Estimates, from a fitted model

Columns: ML-estimated lattice component of the thermal conductivity [W/m·K]; ML-estimated highest phonon frequency [cm⁻¹]
VCrP: 14.7, 466
Pb0.49Sn0.51S: 0.73, 259
Pr4YNi: 1.12, 155
LuNi0.76Co0.24Sb [F-43m]: 3.88, 213
MgTi(CuSb)2 [F-43m]: 2.23, 280
Ce0.91Fe4Sb10.1745Bi1.7955: 1.24, 250
Al3Ru [P42/mnm]: 4.82, 441
EuAs2Al2: 6.8, 391